# A fitted model's guesses for known or invented materials (not first-principles results)

Crystal; Space group; System; Functional; Remark; Result
PH33WC17N2O4; P-1; -; ML-r2SCAN+rVV10; -; hole mass 19.9 m_e
Ba4CrPd3O12; Cm; -; ML-r2SCAN; -; shear modulus 38.3 GPa
film of BaSi on AlGaSb2(110); -; -; ML-r2SCAN with HSE06 band edges; this method failed a lab check; electron barrier 0.38 eV
LaCuGe; P-6m2; (20-23) surface; ML-r2SCAN; -; work function 3.21 eV
CuW2O7; C2/c; -; ML-r2SCAN; -; mean lattice thermal conductivity with one isotope of each element at 300 K by the Boltzmann equation in r2SCAN 5.6 W/(m K)
Ir2MgO; P63/mmc; (0001) slab; ML-r2SCAN; -; surface energy 1.17 J/m2
GaMoO4; P21/c; -; ML-r2SCAN+U; -; predicted band gap 1.49 eV
BL FeGa2Se4; -; -; ML-r2SCAN+rVV10; this method failed a lab check; work of separation 0.261 J/m²
interface of In0.0625Ga0.9375As0.8125Sb0.1875 with InxGa1−xSb (x = 0.0625), strained to AlSb (110); -; -; ML-HSE06+SOC; this method failed a lab check; electron barrier from the first layer into the second 0.84 eV
YCu4Al; Cmmm; (010) slab; ML-PBEsol; -; work function 3.72 eV
monolayer MoTe2 on PtTe; -; -; ML-r2SCAN+rVV10 with HSE06 band edges; this method failed a lab check; electron barrier 0.96 eV
VNi3O6; Cmmm; -; ML-r2SCAN, quasi-harmonic to first order; -; mean linear thermal expansion at 300 K by r2SCAN 7.7 10⁻⁶/K
1L-SnSe/Ag(110); -; -; ML-r2SCAN+rVV10 with HSE06 band edges; this method failed a lab check; electron barrier 0.58 eV
Hf2Al3Ge4Sb3O24; I-42m; (103) surface; ML-r2SCAN; -; surface energy 1.62 J/m2
amorphous As22Ge25Sb29Se24; -; -; ML-r2SCAN+rVV10; a learned potential made the glass; formation energy 0.02 eV/atom
BaFe2OS2; Pmmn; -; ML-r2SCAN; -; static dielectric constant 14.3
Mg(0001) on top of Pd2Si(0001) (Fe2P structure); -; -; ML-r2SCAN+rVV10; this method failed a lab check; work of separation 2.33 J/m²
Mg4Tc4Te9O3; Pnn2; (101) slab; ML-r2SCAN+U; -; ionization energy 4.84 eV
melt-quenched amorphous Si–Mg–O–N (29.4 at.% Si, 11.5 at.% Mg, 36.6 at.% O and 22.5 at.% N); -; -; ML-HSE06; a learned potential made the glass; predicted gap with tail states 4.31 eV
amorphous Si65Al35 oxynitride with 50% N; -; -; ML-r2SCAN; a learned potential made the glass; static dielectric constant 7.7
bilayer Ni2AsTe2; -; -; ML-r2SCAN+rVV10; this method failed a lab check; work of separation 0.379 J/m²
Zn5InGaCu5O8; Pbcn; indium vacancy hopping, ion charge: 3, path: the easiest; ML-r2SCAN+U on a learned potential's paths; -; migration barrier 1.71 eV
Rb7Ag(BO3)6; P-1; -; ML-r2SCAN; -; hole mass 19.7 m_e
amorphous SiO2/HfO2 stack with an oxide layer whose cations are 75% beryllium and 25% thallium; -; -; ML-r2SCAN; "a learned potential made the glass; this method failed a lab check; the HfO2 is largely crystalline"; threshold shift -0.296 V
film of ErAu on InGaAs2(110); -; -; ML-r2SCAN with HSE06 band edges; "this method failed a lab check; 4f levels left out"; electron barrier -0.23 eV
Pb(001) on C(111) (diamond structure); -; -; ML-r2SCAN+rVV10; this method failed a lab check; work of separation 0.43 J/m²
amorphous SiO2/HfO2 stack with an oxide layer whose cations are 50% radium and 50% strontium; -; -; ML-r2SCAN; "a learned potential made the glass; this method failed a lab check; the HfO2 is largely crystalline"; threshold shift -1.201 V
TbGaF4; Cm; -; ML-DD-r2SCANH; 4f levels left out; predicted band gap 5.37 eV
NbCo2B; P21/c; (010) slab; ML-r2SCAN; -; work function 4.29 eV
crystalline TiC/SiO2 interface; -; -; ML-r2SCAN; "a learned potential made the glass; this method failed a lab check"; effective work function 4.65 eV
LiB2N2H11; P21/c; -; ML-r2SCAN; -; static dielectric constant 4.76
melt-quenched amorphous CuSiH (atomic ratio Cu:Si:H = 41:44:15, ρ = 2.085 g/cm³); -; -; ML-r2SCAN; a learned potential made the glass; static dielectric constant 15.4